A fitted model's guesses for known or invented materials (not simulated directly):

Task: estimate the ML-r2SCAN+rVV10 result for a film of Au (001) on ScPO₄ (100) (remark: this method failed a lab check).
Answer: work of separation 0.55 J m-2

Q: What does ML-r2SCAN+rVV10 give for a film of Sb (0001) on Li₂O (110) (remark: this method failed a lab check)?
A: The work of separation is 0.35 J m-2.

Q: What does ML-r2SCAN+rVV10 give for a film of TiAl (101) on Ta-terminated Ta₂N (10−11) (remark: this method failed a lab check)?
A: The work of separation is 4.07 J m-2.

Task: estimate the ML-r2SCAN+rVV10 result for a film of K (110) on MgAl₂O₄ (001) (remark: this method failed a lab check).
Answer: work of separation 0.28 J m-2

Q: What does ML-r2SCAN+rVV10 give for a film of Cu₃Au (111) on polar orthorhombic hafnia-type ZrO₂ (100) (remark: this method failed a lab check)?
A: The work of separation is 0.88 J m-2.

Task: estimate the ML-r2SCAN+rVV10 result for a film of Ni (111) on ZnO (10−10) (remark: this method failed a lab check).
Answer: work of separation 1.86 J m-2

Task: estimate the ML-r2SCAN+rVV10 result for Cu(001) on PbO(001) (litharge structure) (remark: this method failed a lab check).
Answer: work of separation 0.74 J m-2

Q: What does ML-r2SCAN+rVV10 give for a film of Ni (001) on CaWO₄ (001) (remark: this method failed a lab check)?
A: The work of separation is 1.10 J m-2.